A fitted model's guesses for materials that may not exist (not calculations).

When Sr₃Cu₈Sn₄ (P6₃mc, #186) is calculated with ML-r2SCAN meta-GGA, the bulk modulus is 69 GPa.
When BaScBS₄(101̄) (P2₁/m, #11) (from the bulk band edges) is calculated with ML-r2SCAN+rVV10, the ionization potential is 4.8 eV.
When the (010) surface of Ac2O3 (C2/m) (from the bulk band edges) is calculated with ML-r2SCAN meta-GGA, the ionization potential is 4.0 eV.
We ran ML-DD-RSH-CAM with spin-orbit coupling on Ba₄NaAuO₆ (Cmcm, #63) and found that its predicted band gap is 4.6 eV.